Rough figures, taken from calculations and perturbed at random

approximate HSE06 predicts that the first-neighbour pair formed by the P-on-Si substitution and F occupying one C site in 4H-SiC [P63mc] has an energy gain upon F_C(-1) + P_Si(+1) → F_C–P_Si(0) of 1.98 eV.
approximate HSE06 gives the nearest-neighbour pair of a single Zn atom replacing Ga and substitutional Li on the Ga site in beta-Ga2O3 [C2/m] a charge-neutral pair binding energy of 0.7 eV.
approximate HSE06 predicts that a complex of O in place of one N atom and Zn replacing an Al atom in wurtzite AlN has a binding energy with the Fermi level at the valence band's top of 0.13 eV.
approximate HSE06 predicts that O-site Cl with an adjacent O vacancy carrying total charge +1 in SnO (tetragonal) has a diffusion barrier (within the (0 0 1) plane) of 1.08 eV.
approximate HSE06 predicts that As on C's site next to interstitial H in C [Fd-3m] has a binding energy of the pair in charge state 0 of 0.86 eV.
approximate HSE06 gives a nearest-neighbor pair of a H interstitial and Zr at a La site in hexagonal La2O3 [P-3m1] a thermodynamic 0/-2 level above the valence band of 4.98 eV.
approximate HSE06 gives the nearest-neighbour pair of the La_Ca substitutional defect and La occupying one Ca site in fluorite CaF2 (remark: the host may rearrange around La_Ca–La_Ca(-2); the host may rearrange around La_Ca(-1)) a complex binding energy, La_Ca(-1) + La_Ca(-1) → La_Ca–La_Ca(-2) of 0.73 eV.
approximate HSE06 predicts that the Ge_Ga-V_Ga pair in wurtzite GaN has a position of the +1/0 level above the VBM of 1.01 eV.
approximate r2SCAN gives the +2 state of Ta on interstitial sites in BN (hexagonal, unpaired electrons: 3) a hopping barrier for long-range diffusion (within the (0 0 1) plane) of 1.39 eV.
approximate HSE06 predicts that one Si atom in place of a host In atom and Si substituting for In side by side in c-In2O3 has a binding energy associated with Si_In(+1) + Si_In(+1) + h⁺ → Si_In–Si_In(+3) of 0.73 eV.
approximate r2SCAN predicts that Sb on interstitial sites with charge +3 in SrTiO3 [I4/mcm] (tetragonal) (remark: At the highest saddle the closed shell isn't the lowest electronic state) has an energy barrier for diffusion (excluding formation) (in all three dimensions) of 2.5 eV.
approximate HSE06 predicts that the V_S-V_W complex in tungstenite (WS2) [P63/mmc] (remark: a lower state of v_S–v_W(-1) may be missing) has a (0/-1) level measured from the valence band maximum of 0 eV.
approximate HSE06 gives the N_O-V_Sc pair in bixbyite Sc2O3 a transition level below conduction band (0/-3) of 2.42 eV.
approximate r2SCAN predicts that diffusing Ru interstitials carrying total charge +2 in anatase TiO2 has a hopping barrier for long-range diffusion (in all three dimensions) of 0.95 eV.
approximate HSE06 gives a complex of F in place of one O atom and S on the O site in m-HfO2 (remark: F_O–S_O(+7) is lower with its parts further apart; F_O–S_O(+7) may not be converged; F_O–S_O(+5) may not be converged; a level of F_O–S_O may be missing) a location of ε(+7/+5) above the valence band edge of 0.45 eV.
approximate HSE06 predicts that a nearest-neighbor pair of Si at an In site and P at an In site in zinc-blende InP has a binding energy when E_F lies at mid-gap of -0.15 eV.